# A fitted model's guesses for real and hypothetical materials (not simulated directly)

## YMnLiO₃ (space group P6̄), at T = 300 K
ML-r2SCAN+U results
volumetric heat capacity at constant volume: 2.71 MJ/(m³ K)

## Zn₂MgSr₅ (space group I4/mcm)
ML-DFT (r2SCAN) results
lowest bulk plasmon energy: 8.2 eV

## BiAgSrS₃ (space group P2₁/m)
ML-r2SCAN+rVV10 results
predicted band-gap deformation potential dE_g/d ln V: -2.96 eV

## AgGdTe₂ (space group P4̄2₁m)
ML-hybrid DFT (HSE06) results
ferromagnetic stabilization energy relative to the lowest competing magnetic order: -4 meV per magnetic atom